ML-r²SCAN gives Y₂Ni₂Pd (space group Cmmm) an ε_2^inter(3 eV) of 11.6. ML-r²SCAN gives Sc₃PtMg₄ (space group R-3m) an ε_2^inter(3 eV) of 8.3. ML-r²SCAN predicts that Sr2Rh4InP3 (space group P-4m2) has an ε_2^inter(3 eV) of 8.7. ML-r²SCAN gives SrCa₂LaYIr₄ (space group Cm) an ε_2^inter(3 eV) of 12.3. ML-r²SCAN predicts that MgCu₇ (space group P-4m2) has an ε_2^inter(3 eV) of 7.29. ML-r²SCAN predicts that Tb₄NiGa₃ (space group Pmm2) has an ε_2^inter(3 eV) of 9.1. ML-r²SCAN predicts that Y₃Pd₃Al₈ (space group C2/m) has an ε_2^inter(3 eV) of 13.9. ML-r²SCAN gives YNiIn5 (space group P4/mmm) an ε_2^inter(3 eV) of 15.1.